ML-r2SCAN+U gives trigonal Fe6TcRuO8 (P-3c1) a formation energy per atom of -1.3 eV per atom.
ML-r2SCAN with HSE06 band edges predicts that a Hf2Pd/gallium phosphide (001) stack (remark: this method failed a lab check) has an E_c − E_F at the interface of 1.0 eV.
ML-r2SCAN meta-GGA predicts that rhombohedral V2TaRu9 (R3m) has a free-carrier plasma frequency of 4.5 eV.
ML-r2SCAN+rVV10 predicts that glassy germanium-tellurium (52 at.% Ge and 48 at.% Te) (remark: a learned potential made the glass) has a ρ of 5.5 g/cm^3.
ML-r2SCAN meta-GGA gives monoclinic Mn5Al12PIr2 (10-1) (C2/m) a surface energy σ of 1.5 J/m^2.
ML-r2SCAN meta-GGA gives the point defect V_Ba[0] in cubic RbBaSnNbO6 (F-43m) (Ba-rich growth conditions) an E_f of 10.2 eV.
ML-DFT (PBEsol) gives hexagonal CeAl2 (0001) (P6/mmm) a surface energy σ of 1.5 J/m^2.
ML-r2SCAN meta-GGA gives monoclinic Nd2(SO4)3 (10-1) (C2/c) a surface energy σ of 0.5 J/m^2.
ML-r2SCAN with HSE06 band edges predicts that the point defect N_O in monoclinic LuBiO3 (C2/c) (at the allowed chemical potentials that minimize its formation energy) (remark: further charges may be stable) has a defect formation energy at mid-gap of 3.4 eV.
ML-r2SCAN+rVV10 gives single-layer zirconium diselenide contacted by cadmium(10-10) a work of adhesion W_adh for rigid separation of 0.5 J/m^2.
ML-HSE06 hybrid DFT gives silicon-site vanadium in monoclinic Cu2SiSe3 (Cc) (remark: further charges may be stable) an acceptor level (0/-1) above E_v of 0.3 eV.
ML-r2SCAN+rVV10 with HSE06 band edges predicts that the point defect C_i in trigonal HgSe (P3221) (at the allowed chemical potentials that minimize its formation energy) (remark: further charges may be stable) has a defect formation energy at mid-gap of 3.9 eV.